{"compound": "HgZnSe2", "space_group": "I-42d", "system": "(213) surface, from the bulk band edges", "method": "ML-r²SCAN+rVV10", "ionization energy [eV]": 5.7}
{"compound": "(100)-oriented Sr3GeO5 surface", "space_group": "I4/mcm", "system": "from the bulk band edges", "method": "ML-r2SCAN meta-GGA", "ionization energy [eV]": 2.7}
{"compound": "(11-3)-oriented Na3Gd12CuS12O8 surface", "space_group": "P21/c", "system": "from the bulk band edges", "method": "ML-r2SCAN meta-GGA", "ionization energy [eV]": 4.6}
{"compound": "(11-1)-oriented LiH3As2O7 surface", "space_group": "C2/m", "system": "from the bulk band edges", "method": "ML-HSE06 hybrid DFT", "ionization energy [eV]": 9.1}
{"compound": "(001)-oriented GaSbTe3 surface", "space_group": "Pnma", "system": "from the bulk band edges", "method": "ML-HSE06 hybrid DFT", "ionization energy [eV]": 5.2}
{"compound": "YTa3S6", "space_group": "P63/mcm", "system": "(10-11) surface, from the bulk band edges", "method": "ML-HSE06 hybrid DFT", "ionization energy [eV]": 4.3}
{"compound": "(102)-oriented SrYAlTiO6 surface", "space_group": "P21", "system": "from the bulk band edges", "method": "ML-HSE06 hybrid DFT", "ionization energy [eV]": 7.2}
{"compound": "(10-1)-oriented Li2Cu2MoO6 surface", "space_group": "C2/m", "system": "from the bulk band edges", "method": "ML-HSE06 hybrid DFT", "ionization energy [eV]": 7.0}